Estimated by a model fitted to DFT

When a substitutional lanthanum impurity at the hafnium site adjacent to a substitutional rhenium impurity at the hafnium site in monoclinic HfO2 [P21/c, No. 14] is calculated with ML-DFT-HSE06, the binding energy (positive if they attract) (La_Hf(-1) + Re_Hf(-1) → La_Hf–Re_Hf(-2)) is 0.08 eV.
When B on Al's site next to a vacancy of Al in α-Al2O3 [R-3c] is calculated with ML-DFT-HSE06, the binding energy (positive if they attract) (B_Al(+1) + v_Al(+1) → B_Al–v_Al(+2)) is 0.92 eV.
When Y migration by the vacancy mechanism in SiC [P63mc] (4H, on C's site, paired with a vacancy of C, charge -1) is calculated with ML-estimated DFT-r2SCAN, the migration barrier is 4.49 eV.